Machine-learning estimates for materials that may not exist (not calculations):

When a-SiO2–Ta2O5 (75 mol% SiO2, 25 mol% Ta2O5) is calculated with ML-r²SCAN (remark: a learned potential made the glass), the formation energy is -2.9 eV/atom.